{"compound": "Cu3AsSe4", "space_group": "Pmn2_1", "system": "(Cu_As + As_Cu) defect complex, charge: 0", "method": "ML-r2SCAN+rVV10", "energy required to interchange two atoms on nearby lattice sites [eV]": 1.3}
{"compound": "ScTaO4", "space_group": "P2/c", "method": "ML-r2SCAN, quasi-harmonic to first order", "r²SCAN orientation-averaged coefficient of linear thermal expansion at 300 K [ppm/°C]": 4}
{"compound": "ordered Rb0.25K0.75Cu3Se2", "space_group": "P-3m1", "system": "selenium on the rubidium site", "method": "ML-HSE06", "remark": "further charges may be stable", "charge-state transition level (+/0) referenced to the VBM [eV]": 0.3}
{"compound": "Ba2La2MgW2O12", "space_group": "R-3m", "method": "ML-r2SCAN+U", "hole eff. mass [m0]": 3.2}